1. amorphous Ge<sub>0.47</sub>S<sub>0.33</sub>Se<sub>0.2</sub>: ML-r2SCAN+rVV10 (remark: a learned potential made the glass) density 4.0 g/cm^3
2. amorphous Sb<sub>0.59</sub>In<sub>0.29</sub>Se<sub>0.12</sub>: ML-r2SCAN+rVV10 (remark: a learned potential made the glass) density 6.2 g/cm^3
3. Fe<sub>0.68</sub>B<sub>0.12</sub>Co<sub>0.12</sub>Nb<sub>0.08</sub> glass: ML-r2SCAN (remark: a learned potential made the glass) density 7.8 g/cm^3
4. amorphous Bi48Zr27Ta25 oxide: ML-r2SCAN+rVV10 (remark: a learned potential made the glass) density 7.7 g/cm^3